Rough figures, taken from calculations and perturbed at random.

We report the approximate HSE acceptor level (0/-) below E_c for a vacancy–P defect pair (V_O–P_Si) in α-quartz SiO2 (P3_221, #154) as 2.5 eV.
Applied to a vacancy of O next to a vacancy of O in wurtzite BeO (P63mc), approximate HSE gives the double donor level (2+/+) below E_c as about 5.3 eV.
For N on O's site next to a vacancy of O in MgO (Fm-3m), approximate HSE gives the double donor level (2+/+) below E_c as 5.2 eV.
Density functional theory with approximate HSE puts the triple acceptor level (2-/3-) below E_c for a Hf–Hf defect pair (Hf_Si–Hf_Si) in β-Si3N4 (remark: some electrons of Hf_Si–Hf_Si(-3) may be the host's own) at 0.26 eV.
In the case of Mg on C's site next to O on C's site in C (Fd-3m), the double acceptor level (-/2-) below E_c from approximate HSE is 1.6 eV.
The approximate HSE functional places the triple donor level (3+/2+) below E_c for a Si–C defect pair (Si_Zr–C_O) in m-ZrO2 at 2.49 eV.
Approximate HSE predicts the double acceptor level (-/2-) below E_c for Bi on Si's site next to Pt on Si's site in diamond cubic Si (Fd-3m) (remark: Bi_Si–Pt_Si(-1) has rearranged away from the named sites; Bi_Si–Pt_Si(-2) has rearranged away from the named sites; at or just beyond a band edge in HSE06) to be -0.06 eV.
For the donor level (+/0) below E_c for a vacancy–W defect pair (V_Ga–W_In) in InGaZnO4 (P2/m, #10, ordered alloy) (remark: W_In–v_Ga(0) can rearrange into a lower defect; W_In–v_Ga can rearrange into a lower defect), the approximate HSE value is about 2.19 eV.
Density functional theory with approximate HSE puts the double acceptor level (-/2-) below E_c for a Be–B defect pair (Be_B–B_N) in hexagonal BN at 1.1 eV.
With exchange and correlation described by approximate HSE, the double donor level (2+/+) below E_c for a C–C defect pair (C_Si–C_Si) in 3C-SiC (F-43m, #216) is 2.1 eV.
Estimated double donor level (2+/+) below E_c for a Sc–La defect pair (Sc_Hf–La_Hf) in HfZrO4 (Pc, #7, ordered alloy) (remark: the host may rearrange around La_Hf–Sc_Hf(+2); the host may rearrange around La_Hf–Sc_Hf(+1)) (approximate HSE): about 5.0 eV.
Entry for a vacancy–Mg defect pair (V_N–Mg_B) in c-BN: approximate HSE acceptor level (0/-) below E_c = 1.06 eV.
For a system consisting of a vacancy–Si defect pair (V_As–Si_Ga) in zinc blende GaAs (F-43m, #216) (remark: Si_Ga–v_As can rearrange into a lower defect), the approximate HSE transition level (2+/0) below E_c is 0.96 eV.
Approximate HSE predicts the transition level (0/2-) below E_c for B on Ge's site next to interstitial H in zinc-blende SiGe (F-43m, an ordered alloy) to be 0.3 eV.
Modelling a Mg–B defect pair (Mg_Si–B_C) in 4H-SiC (remark: B_C–Mg_Si can rearrange into a lower defect) with approximate HSE, one finds that the double acceptor level (-/2-) below E_c is 1.88 eV.
The approximate HSE result for the transition level (4+/3+) below E_c of a N–N defect pair (N_O–N_O) in B1 MgO (remark: N_O–N_O(+4) may not be converged) is 5.85 eV.
